Surrogate-model predictions for known or invented materials (not first-principles results):

## SnS monolayer/Ga(010)
ML-r²SCAN+rVV10 with HSE06 band edges results
remark: this method failed a lab check
Schottky barrier height for electrons: 0.89 eV

## GaTe monolayer/Ni(111)
ML-r²SCAN+rVV10 with HSE06 band edges results
remark: this method failed a lab check
Schottky barrier height for electrons: 0.70 eV

## monolayer PtSe2 on As(01-12)
ML-r²SCAN+rVV10 with HSE06 band edges results
remark: this method failed a lab check
Schottky barrier height for electrons: 0.56 eV

## SnS2 monolayer/VSe2
ML-r²SCAN+rVV10 with HSE06 band edges results
remark: this method failed a lab check
Schottky barrier height for electrons: 0.35 eV

## BiOBr monolayer/Ni(100)
ML-r²SCAN+rVV10 with HSE06 band edges results
remark: this method failed a lab check
Schottky barrier height for electrons: -0.50 eV

## PdSe2 monolayer/Re(0001)
ML-r²SCAN+rVV10 with HSE06 band edges results
remark: this method failed a lab check
Schottky barrier height for electrons: 1.14 eV

## monolayer PbI2 on Au(111)
ML-r²SCAN+rVV10 with HSE06 band edges results
remark: this method failed a lab check
Schottky barrier height for electrons: 0.28 eV

## WSi2N4 monolayer/Re(10-10)
ML-r²SCAN+rVV10 with HSE06 band edges results
remark: this method failed a lab check
Schottky barrier height for electrons: 0.76 eV

## MoS2 monolayer/TiS2
ML-r²SCAN+rVV10 with HSE06 band edges results
remark: this method failed a lab check
Schottky barrier height for electrons: 1.61 eV

## SnS monolayer/1T-TaS2
ML-r²SCAN+rVV10 with HSE06 band edges results
remark: this method failed a lab check
Schottky barrier height for electrons: 1.80 eV

## PtTe2 monolayer/In(001)
ML-r²SCAN+rVV10 with HSE06 band edges results
remark: this method failed a lab check
Schottky barrier height for electrons: 0.67 eV

## ZrNCl monolayer/Sb(01-12)
ML-r²SCAN+rVV10 with HSE06 band edges results
remark: this method failed a lab check
Schottky barrier height for electrons: 0.19 eV

## monolayer BiOCl on TaN(110)
ML-r²SCAN+rVV10 with HSE06 band edges results
remark: this method failed a lab check
Schottky barrier height for electrons: -0.07 eV

## GaS monolayer/Pb(110)
ML-r²SCAN+rVV10 with HSE06 band edges results
remark: this method failed a lab check
Schottky barrier height for electrons: 0.42 eV

## monolayer MoS2 on V(110)
ML-r²SCAN+rVV10 with HSE06 band edges results
remark: this method failed a lab check
Schottky barrier height for electrons: 0.90 eV

## MoTe2 monolayer/Pt(111)
ML-r²SCAN+rVV10 with HSE06 band edges results
remark: this method failed a lab check
Schottky barrier height for electrons: 0.85 eV

## MoSe2 monolayer/Bi(01-12)
ML-r²SCAN+rVV10 with HSE06 band edges results
remark: this method failed a lab check
Schottky barrier height for electrons: 0.55 eV

## WSSe monolayer (S side down)/Hf(0001)
ML-r²SCAN+rVV10 with HSE06 band edges results
remark: this method failed a lab check
Schottky barrier height for electrons: 0.76 eV

## monolayer ZrSe2 on HfTe2
ML-r²SCAN+rVV10 with HSE06 band edges results
remark: this method failed a lab check
Schottky barrier height for electrons: 0.23 eV

## GeS monolayer/ZrC(100)
ML-r²SCAN+rVV10 with HSE06 band edges results
remark: this method failed a lab check
Schottky barrier height for electrons: 1.21 eV

## SnS monolayer/Tl(10-10)
ML-r²SCAN+rVV10 with HSE06 band edges results
remark: this method failed a lab check
Schottky barrier height for electrons: 0.66 eV

## PbI2 monolayer/In(101)
ML-r²SCAN+rVV10 with HSE06 band edges results
remark: this method failed a lab check
Schottky barrier height for electrons: -0.26 eV

## SnSe monolayer/Cu(110)
ML-r²SCAN+rVV10 with HSE06 band edges results
remark: this method failed a lab check
Schottky barrier height for electrons: 0.56 eV

## ZrS2 monolayer/NbN(100)
ML-r²SCAN+rVV10 with HSE06 band edges results
remark: this method failed a lab check
Schottky barrier height for electrons: 0.33 eV

## GaTe monolayer/W(100)
ML-r²SCAN+rVV10 with HSE06 band edges results
remark: this method failed a lab check
Schottky barrier height for electrons: 1.20 eV

## Bi2Te3 monolayer/Sc(10-10)
ML-r²SCAN+rVV10 with HSE06 band edges results
remark: this method failed a lab check
Schottky barrier height for electrons: -0.53 eV

## BiOCl monolayer/TiSe2
ML-r²SCAN+rVV10 with HSE06 band edges results
remark: this method failed a lab check
Schottky barrier height for electrons: 0.79 eV

## monolayer MoTe2 on Ta(111)
ML-r²SCAN+rVV10 with HSE06 band edges results
remark: this method failed a lab check
Schottky barrier height for electrons: 0.63 eV

## antimonene monolayer/Ag(111)
ML-r²SCAN+rVV10 with HSE06 band edges results
remark: this method failed a lab check
Schottky barrier height for electrons: 0.59 eV

## PtTe2 monolayer/HfSiS
ML-r²SCAN+rVV10 with HSE06 band edges results
remark: this method failed a lab check
Schottky barrier height for electrons: 0.82 eV

## ZrSe2 monolayer/Cu3Au(111)
ML-r²SCAN+rVV10 with HSE06 band edges results
remark: this method failed a lab check
Schottky barrier height for electrons: 0.23 eV

## TiS3 monolayer/Ga(010)
ML-r²SCAN+rVV10 with HSE06 band edges results
remark: this method failed a lab check
Schottky barrier height for electrons: 0.18 eV